Estimated by a model fitted to DFT

At the ML-predicted DFT-HSE06 level, Fe on Ga's site next to P on Ga's site in beta-Ga2O3 (C2/m) shows a complex binding energy (neutral pair from neutral constituents, energy cost of separating the pair) of 0.42 eV.